Provenance: each value below was estimated by a machine-learned model emulating the named method, and none was calculated or measured. Some random noise has been added.

As for C on Si's site next to Te on Si's site in diamond cubic Si (Fd-3m), the binding energy of the complex for neutral defects (energy released on pairing) with ML-predicted HSE06 comes out at about 0.7 eV.
Using ML-predicted r²SCAN, we find that the segregation energy (negative when the best interface site is more stable than a site inside the semiconductor) for V$_3$Ge (relaxed from COD 1538974) on Si(001) with the N_i defect at the interface (remark: an idealized interface) is about -1.61 eV.
Within ML-predicted r²SCAN+rVV10, the separation energy per unit area (after relaxation, impurity kept on the side that minimizes the energy) for the interface between Ru(0001) and O-terminated PdCoO$_2$(0001) containing 6.3 chlorine atoms per square nanometre (remark: this method has passed no lab check, and failed one on pairs that react) comes to 0.6 J m⁻².
At the ML-predicted HSE06 level, the stepwise interstitial binding energy for a vacancy decorated with two In on adjacent substitutional sites in diamond cubic Si (Fd$\bar{3}$m, no. 227) after capturing a single titanium interstitial (remark: all defects neutral) is about 1.57 eV.
What does ML-predicted HSE06 give for the binding energy (positive if they attract) (between neutral defects) of a pair made of a Se-site vacancy and Sb on the Se site in 2H-tungsten diselenide? 0.1 eV.
For the pair binding energy (energy of the isolated neutral defects minus that of the neutral pair) for the 1NN complex of a single bismuth atom replacing W with nitrogen occupying one Se site in ML WSe$_2$, the ML-predicted HSE06 value is 1.5 eV.
